Output of a DFT surrogate (not calculations).

At the ML-r2SCAN+rVV10 level, two-layer Zr$_{2}$SI$_{2}$ (remark: this method failed a lab check) shows a work of separation of 0.287 J/m². At the ML-PBEsol level, Al6V8PdAu in P-4m2 shows a shear modulus of 62 GPa. According to ML-r2SCAN, Sc8AgGe8Pt7 in Pnma has a bulk modulus of 135 GPa. At the ML-r2SCAN level, Hf$_{0.96}$Zr$_{0.04}$O$_{1.15}$N$_{0.567}$ glass (remark: a learned potential made the glass) shows a static dielectric constant of 23.6. At the ML model of a dielectric-dependent hybrid with spin–orbit coupling level, the KTa$_{0.75}$Sb$_{0.25}$O$_{3}$/SrHfO$_{3}$ heterojunction, coherently strained to (001)-oriented PbZrO$_{3}$ (remark: this method failed a lab check) shows an electron barrier from the first layer into the second of 2.38 eV. At the ML-r2SCAN+rVV10 level, C10H12Ag2Pb2O6S8 in P21/c shows a hole mass of 2.32 m_e. According to ML-r2SCAN+rVV10 with HSE06 band edges, the Tl (0001)/ML PdS$_{2}$ contact (remark: this method failed a lab check) has an electron barrier of 0.43 eV. According to ML-r2SCAN, Zr2Co2InBi in I-42d (remark: without LO-TO splitting) has a top optical phonon of 241 cm-1.